Estimates for ideal, clean interfaces

Within surrogate r²SCAN+rVV10, I41/amd Mo2N(001) on R-3m Bi4Se3(0001) is found to have a work of separation W_sep of 1.5 J m-2. Within surrogate r²SCAN+rVV10, a film of cubic YMg(100) on tetragonal BaWO4(112) (remark: this method failed a lab check: work of separation) is found to have a work of separation W_sep of 1.7 J m-2. Within surrogate r²SCAN+rVV10, a film of orthorhombic IrSi(011) on tetragonal FePd(101) is found to have a work of separation W_sep of 3.1 J m-2. a film of tetragonal Nb3B2(111) on half-Heusler LiAlSi(110) was studied in surrogate r²SCAN+rVV10 (remark: this method failed a lab check: work of separation), where its work of separation W_sep equals 2.8 J m-2. Within surrogate r²SCAN+rVV10, a Li(110) coating on spinel-type ZnGa2O4(001) (remark: this method failed a lab check: a work of adhesion's change between two substrates) is found to have a work of separation W_sep of 2.1 J m-2. Within surrogate r²SCAN+rVV10, a film of body-centered cubic Mo(111) on body-centered cubic Nb(110) is found to have a work of separation W_sep of 4.5 J m-2. Within surrogate r²SCAN+rVV10, a film of orthorhombic Pd3S(001) on monoclinic Cu6Sn5(001) is found to have a work of separation W_sep of 2.6 J m-2. a film of rhombohedral Bi2Se3(0001) on tetragonal KInTe2(100) was studied in surrogate r²SCAN+rVV10, where its work of separation W_sep equals 0.2 J m-2. a film of hexagonal PrBr3(10-10) on cubic AlP(111)A was studied in surrogate r²SCAN+rVV10, where its work of separation W_sep equals 0.3 J m-2. a Ce(001) coating on Mo-terminated rhombohedral MoB2-type MoB2(0001) was studied in surrogate r²SCAN+rVV10 (remark: this method has passed no lab check, and failed one on pairs that react), where its work of separation W_sep equals 3.2 J m-2. a Na(110) coating on fluorite-type CeO2(110) was studied in surrogate r²SCAN+rVV10 (remark: this method failed a lab check: a work of adhesion's change between two substrates), where its work of separation W_sep equals 1.2 J m-2. Within surrogate r²SCAN+rVV10, a film of orthorhombic Ir3Si4(100) on cubic LuMg(100) is found to have a work of separation W_sep of 4.2 J m-2. Within surrogate r²SCAN+rVV10, a film of orthorhombic Cu3Sn(021) on cubic TaN(100) is found to have a work of separation W_sep of 1.7 J m-2. Fm-3m Pd(110) on Pnma BiCuS2(001) was studied in surrogate r²SCAN+rVV10 (remark: this method failed a lab check: work of separation), where its work of separation W_sep equals 2 J m-2. P63/mmc Co(10-11) on P21/m Nb2Se3(10-1) was studied in surrogate r²SCAN+rVV10, where its work of separation W_sep equals 1.6 J m-2. Within surrogate r²SCAN+rVV10, a film of body-centered cubic Ta(110) on cuprite Cu2O(110) (remark: this method failed a lab check: work of separation) is found to have a work of separation W_sep of 3.3 J m-2. I4/mcm Co2B(211) on P6/mmm ZrB2(11-20) was studied in surrogate r²SCAN+rVV10, where its work of separation W_sep equals 4.1 J m-2. Within surrogate r²SCAN+rVV10, a film of cubic LiZn(100) on B1 ThSe(100) is found to have a work of separation W_sep of 1.1 J m-2. a film of cubic ZrB12(111) on orthorhombic BaPd(010) was studied in surrogate r²SCAN+rVV10, where its work of separation W_sep equals 2.1 J m-2. Within surrogate r²SCAN+rVV10, a film of rhombohedral ZnPtF6(01-12) on trirutile-type MgTa2O6(101) is found to have a work of separation W_sep of 0.7 J m-2. Within surrogate r²SCAN+rVV10, a film of cubic Si(111) on orthorhombic K2PtS2(011) is found to have a work of separation W_sep of 0.8 J m-2. Within surrogate r²SCAN+rVV10, P21/m MoTe2(001) on R-3 ScCl3(0001) (remark: this method failed a lab check: work of separation) is found to have a work of separation W_sep of 0.2 J m-2. Within surrogate r²SCAN+rVV10, a Tl(0001) coating on Ga2O3(11−20) (corundum type) (remark: this method failed a lab check: a work of adhesion's change between two substrates) is found to have a work of separation W_sep of 0.7 J m-2. Pm-3m TiTc(100) on I4/mmm In(001) was studied in surrogate r²SCAN+rVV10, where its work of separation W_sep equals 3.2 J m-2.